Learned estimates of DFT results for materials that may not exist.

trigonal SnSe$_{2}$(0001)/cubic CdSe(110) junction, lattice match 2 / ML-r2SCAN+rVV10 with HSE06 band edges / barrier height for holes going from SnSe$_{2}$ to CdSe -0.33 eV
R-3m NaErS2(0001) on Fm-3m RbBr(110) / ML-r2SCAN+rVV10 with HSE06 band edges (remark: 4f levels left out) / barrier height for holes going from NaErS$_{2}$ to RbBr 1.61 eV
I-42d SiO2(110) on P-3m1 SrMg2Bi2(0001) / ML-r2SCAN+rVV10 with HSE06 band edges / barrier height for holes going from SiO$_{2}$ to SrMg$_{2}$Bi$_{2}$ -5.54 eV
R-3m RbTmS2(0001) on P42/ncm AuBr(001) / ML-r2SCAN+rVV10 with HSE06 band edges (remark: 4f levels left out) / barrier height for holes going from RbTmS$_{2}$ to AuBr 1.41 eV